Surrogate-model predictions

- Mo5Ge3(110) [I4/mcm] with a Tc(10-10) [P6_3/mmc] overlayer: ML-estimated r2SCAN+rVV10 ideal work of separation 4.41 J/m^2
- YPt3(111) [Pm-3m] with a Ga(001) [Cmce] overlayer: ML-estimated r2SCAN+rVV10 ideal work of separation 2.68 J/m^2
- RuB2(100) [Pmmn] with a CaAg(010) [Cmcm] overlayer: ML-estimated r2SCAN+rVV10 ideal work of separation 2.8 J/m^2
- CdSnP2(110) [I-42d] with an Y4C5(110) [Pbam] overlayer: ML-estimated r2SCAN+rVV10 (remark: this method failed a lab check: work of separation) ideal work of separation 1.66 J/m^2
- Pmmn TaNi3(010) on P6/mmm NbAu2(10-10): ML-estimated r2SCAN+rVV10 ideal work of separation 5.52 J/m^2
- Ir3Ge7(100) [Im-3m] with a MnPt(001) [P4/mmm] overlayer: ML-estimated r2SCAN+rVV10 ideal work of separation 3.05 J/m^2
- CoGa3(100) [P4_2/mnm] with a TiW(100) [Fd-3m] [bcc (100)] overlayer: ML-estimated r2SCAN+rVV10 ideal work of separation 3.95 J/m^2
- Cmcm YSi(001) on Pm-3m VTc(110): ML-estimated r2SCAN+rVV10 ideal work of separation 3.17 J/m^2
- LuPd(100) [Pm-3m] with a MoGe2(100) [Pnma] overlayer: ML-estimated r2SCAN+rVV10 ideal work of separation 3.55 J/m^2
- Im-3m Ra(110) on Pnma TiSi(001): ML-estimated r2SCAN+rVV10 ideal work of separation 1.36 J/m^2
- MgTe(10-10) [P6_3mc] with a CdS(11-20) [P6_3mc] overlayer: ML-estimated r2SCAN+rVV10 ideal work of separation 0.54 J/m^2
- La2Hf2O7(110) [Fd-3m] with a TmNiSb(110) [F-43m] overlayer: ML-estimated r2SCAN+rVV10 ideal work of separation 1.02 J/m^2
- Ta2Se(001) [P4/nmm] with an Er(10-11) [P6_3/mmc] overlayer: ML-estimated r2SCAN+rVV10 ideal work of separation 1.75 J/m^2
- Cmcm VB(111) on I4/mcm CoSn2(100): ML-estimated r2SCAN+rVV10 ideal work of separation 1.97 J/m^2
- Tc(10-11) [P6_3/mmc] with a Pd(111) [Fm-3m] overlayer: ML-estimated r2SCAN+rVV10 ideal work of separation 5.32 J/m^2
- Fm-3m SnTe(100) on P-4m2 InGaSb2(001) [zincblende (100)]: ML-estimated r2SCAN+rVV10 ideal work of separation 0.75 J/m^2
- TiS2(0001) [P-3m1] with a Cs(100) [Im-3m] overlayer: ML-estimated r2SCAN+rVV10 (remark: this method failed a lab check: work of separation) ideal work of separation 0.91 J/m^2
- NbTe4(100) [P4/mcc] with a Ti4O5(001) [I4/m] overlayer: ML-estimated r2SCAN+rVV10 ideal work of separation 1.18 J/m^2
- Pm-3m Ni3Ge(100) on Pm-3m Ca3SnO(100): ML-estimated r2SCAN+rVV10 (remark: this method failed a lab check: work of separation) ideal work of separation 1.47 J/m^2
- InGaN2(010) [Pmc2_1] [wurtzite (10-10)] with a Li2PdO2(011) [Immm] overlayer: ML-estimated r2SCAN+rVV10 ideal work of separation 1.06 J/m^2
- Sc(0001) on HfO2(101) (tetragonal zirconia structure): ML-estimated r2SCAN+rVV10 (remark: this method failed a lab check: a work of adhesion's change between two substrates) ideal work of separation 2.15 J/m^2
- BaSe(100) [Fm-3m] with a SrSn(111) [Cmcm] overlayer: ML-estimated r2SCAN+rVV10 (remark: this method failed a lab check: work of separation) ideal work of separation 0.45 J/m^2
- TiAlN2(001) [P4/mmm] [rock salt (100)] with a Ba2Nb5O9(001) [P4/mmm] overlayer: ML-estimated r2SCAN+rVV10 ideal work of separation 3.05 J/m^2
- YH2(110) [Fm-3m] with a Ni3B(010) [Pnma] overlayer: ML-estimated r2SCAN+rVV10 ideal work of separation 2.9 J/m^2
- MgO(100) [Fm-3m] with a LiTl(111) [Pm-3m] overlayer: ML-estimated r2SCAN+rVV10 (remark: this method failed a lab check: work of separation) ideal work of separation 0.72 J/m^2
- P4/mmm CuAu(101) on R-3 ZnPdF6(01-12): ML-estimated r2SCAN+rVV10 (remark: this method failed a lab check: work of separation) ideal work of separation 1.15 J/m^2
- NaNO3(0001) [R-3c] with a NbGe2(0001) [P6_222] overlayer: ML-estimated r2SCAN+rVV10 (remark: this method failed a lab check: work of separation) ideal work of separation 1.67 J/m^2
- P42/mnm MoO2(100) on Fm-3m NiSi2(110): ML-estimated r2SCAN+rVV10 ideal work of separation 1.34 J/m^2
- MgB4(100) [Pnma] with a Ni(111) [Fm-3m] overlayer: ML-estimated r2SCAN+rVV10 (remark: this method failed a lab check: work of separation) ideal work of separation 2.64 J/m^2
- Ba2CaWO6(110) [I4/m] with a Co(0001) [P6_3/mmc] overlayer: ML-estimated r2SCAN+rVV10 (remark: this method failed a lab check: work of separation) ideal work of separation 1.14 J/m^2
- Ca4Bi2O(001) [I4/mmm] with a NaF(100) [Fm-3m] overlayer: ML-estimated r2SCAN+rVV10 ideal work of separation 0.6 J/m^2
- ZrN(100) [Fm-3m] with a Cu3Al(001) [Pmmn] overlayer: ML-estimated r2SCAN+rVV10 ideal work of separation 2.11 J/m^2